Rough figures, taken from calculations and perturbed at random

Within approximate HSE06, F on N's site next to Fe on Ga's site in wurtzite GaN (P63mc) is found to have a binding energy E_b for neutral defects (positive = bound) of 1.31 eV.